At the ML-r²SCAN+rVV10 level, TaB2(0001) grown on Zr3N4(100) (remark: this method failed a lab check) shows a work of separation of 3.50 J/m². At the ML-r²SCAN+rVV10 level, CaGa4O7(20-1) grown on Na3PaF8(110) (remark: this method failed a lab check) shows a work of separation of 0.95 J/m². According to ML-r²SCAN+rVV10, BaMgF4(010) grown on OTe2(0001) (P-3m1) (remark: this method failed a lab check) has a work of separation of 0.31 J/m². At the ML-r²SCAN+rVV10 level, P4/mmm CoPt(001) on I23 Bi12GeO20(110) (remark: this method failed a lab check) shows a work of separation of 1.77 J/m². According to ML-r²SCAN+rVV10, LaGaO3(110) grown on GaGeTe(0001) (remark: this method failed a lab check) has a work of separation of 0.31 J/m². According to ML-r²SCAN+rVV10, SrF2(110) grown on InGaP2(001) [zincblende (100)] (remark: this method failed a lab check) has a work of separation of 0.62 J/m². At the ML-r²SCAN+rVV10 level, BaSrTi2O6(110) [perovskite (100)] grown on Ta3N5(110) (remark: this method failed a lab check) shows a work of separation of 1.80 J/m². According to ML-r²SCAN+rVV10, ZnIn2Se4(100) grown on HfS2(0001) (remark: this method failed a lab check) has a work of separation of 0.14 J/m². According to ML-r²SCAN+rVV10, Sn(110) grown on SrSe(100) (remark: this method failed a lab check) has a work of separation of 0.46 J/m². According to ML-r²SCAN+rVV10, hexagonal MoS2(0001) grown on PtSn2(110) (remark: this method failed a lab check) has a work of separation of 0.35 J/m². According to ML-r²SCAN+rVV10, c-BN(100) grown on hexagonal La(0001), lattice match 2 (remark: this method failed a lab check) has a work of separation of 3.75 J/m². At the ML-r²SCAN+rVV10 level, Pd3Sn(100) grown on VN(100) (remark: this method failed a lab check) shows a work of separation of 2.23 J/m².